Formula	Symmetry	System	Theory	Result
Pt6AlSn	P4/mmm	(113) surface	ML-RPBE	adsorption energy of H by RPBE -0.50 eV
(11-20)-oriented Na5Li5Si2As6 surface	R3m, no. 160	-	ML-RPBE	adsorption energy of CO by RPBE -0.32 eV
(001)-oriented Pd5Bi3 surface	Cmcm, no. 63	-	an ML model of the study of adsorption in HSE06 (starting from r²SCAN's structures)	adsorption energy of H by HSE06 -0.15 eV
(10-12)-oriented YTa2N3 surface	P-3m1, no. 164	-	ML-RPBE	adsorption energy of O by RPBE -1.48 eV
(001)-oriented Na2ZnNiO4 surface	P4_122, no. 91	-	ML-RPBE	adsorption energy of N by RPBE 1.87 eV
(101)-oriented AgIrIn6 surface	Cmmm, no. 65	-	ML-RPBE	adsorption energy of S by RPBE -0.75 eV
(11-20)-oriented KCr2Te4 surface	R-3m, no. 166	-	ML-r2SCAN meta-GGA	adsorption energy of F by r2SCAN -0.76 eV
TlIn4Te4Se2	Cmmm	(001) surface	an ML model of the study of adsorption in HSE06+D4 (starting from r²SCAN's structures)	adsorption energy of O by HSE06+D4 1.83 eV
(0001)-oriented Sc5Te3 surface	P6_3/mcm, no. 193	-	ML-RPBE	adsorption energy of O by RPBE -3.11 eV
TbAgSn	P4/mbm	(221) surface	an ML model of the study of adsorption in HSE06 (starting from r²SCAN+rVV10's structures)	adsorption energy of CO by HSE06 -1.20 eV
(100)-oriented Fe12Ni10Pd8Pt5 surface	P2/m, no. 10	-	an ML model of the study of adsorption in HSE06 (starting from r²SCAN's structures)	adsorption energy of H by HSE06 -0.54 eV
(11-23)-oriented La9Hf4Al7C16 surface	R3m, no. 160	-	ML-RPBE	adsorption energy of OH by RPBE -1.93 eV
(001)-oriented Sr2La4Mg2RuO12 surface	P4/nmm, no. 129	-	ML-RPBE	adsorption energy of CH3 by RPBE 1.05 eV
Y2Hf3ScRu2N10	P63/mmc	(10-10) surface	ML-r2SCAN meta-GGA	adsorption energy of F by r2SCAN -1.63 eV
Cu3NiO6	R-3	(10-14) surface	an ML model of the study of adsorption in HSE06+D4 (starting from r²SCAN's structures)	adsorption energy of O by HSE06+D4 2.73 eV
(0001)-oriented NiTe surface	P3m1, no. 156	-	ML-RPBE	adsorption energy of COOH by RPBE 0.37 eV
(112)-oriented Pd9Au2Sb surface	P4/mmm, no. 123	-	ML-RPBE	adsorption energy of H by RPBE -0.44 eV
(110)-oriented Al3SiCN3 surface	Pmn2_1, no. 31	-	an ML model of the study of adsorption in HSE06 (starting from r²SCAN's structures)	adsorption energy of CH3 by HSE06 0.23 eV
(211)-oriented TiTaWIr surface	F-43m, no. 216	-	ML-r2SCAN meta-GGA	adsorption energy of CO by r2SCAN -2.83 eV
(100)-oriented GdFeON surface	Pca2_1, no. 29	-	ML-r2SCAN meta-GGA	adsorption energy of H by r2SCAN -0.50 eV
(001)-oriented In8Ge surface	I4/mmm, no. 139	-	ML-RPBE	adsorption energy of N by RPBE 1.36 eV
(001)-oriented YCoPt surface	Amm2, no. 38	-	an ML model of the study of adsorption in HSE06+D4 (starting from r²SCAN's structures)	adsorption energy of OH by HSE06+D4 -2.06 eV
(0001)-oriented Ni2CoMoO6 surface	R3, no. 146	-	ML-r2SCAN meta-GGA	adsorption energy of H by r2SCAN -0.17 eV
Mo2Ir3N	P-6m2	(0001) surface	an ML model of the study of adsorption in HSE06+D4 (starting from r²SCAN's structures)	adsorption energy of NH3 by HSE06+D4 -1.39 eV
(010)-oriented Th2ZrAs3 surface	Pmmn, no. 59	-	an ML model of the study of adsorption in HSE06+D4 (starting from r²SCAN's structures)	adsorption energy of H by HSE06+D4 -0.43 eV
(01-2)-oriented AlZnGaAg2HgTe6 surface	P-1, no. 2	-	ML-RPBE	adsorption energy of OH by RPBE 0.08 eV
(10-10)-oriented Nb2Cr3Si surface	P6_3/mmc, no. 194	-	ML-r2SCAN meta-GGA	adsorption energy of Cl by r2SCAN -2.78 eV
(10-1)-oriented Pd6Au3Ba surface	P2_1/m, no. 11	-	ML-r2SCAN meta-GGA	adsorption energy of CO by r2SCAN -2.14 eV
V5Ga2Sb	I4/mcm	(213) surface	ML-RPBE	adsorption energy of H by RPBE -1.04 eV
(201)-oriented Sc5O4Ge10 surface	P4/mbm, no. 127	-	ML-RPBE	adsorption energy of CO by RPBE -0.55 eV
(103)-oriented NbAs surface	I4_1md, no. 109	-	ML-r2SCAN meta-GGA	adsorption energy of O by r2SCAN -1.58 eV
(001)-oriented RhIrP surface	P4/nmm, no. 129	-	an ML model of the study of adsorption in HSE06+D4 (starting from r²SCAN's structures)	adsorption energy of H by HSE06+D4 -0.90 eV